compound & space group & system & theory & remark & result \\
\hline
orthorhombic perovskite cadmium metastannate & - & (001) facet, from the bulk band edges & ML-DFT-HSE06 & - & ionization potential (IP) 7.68 eV \\
CdBe3Se4 & P-421c & Se on Be's site & ML-r²SCAN+rVV10 with HSE06 band edges & further charges may be stable & (+/0) thermodynamic transition level above the valence band edge 0.63 eV \\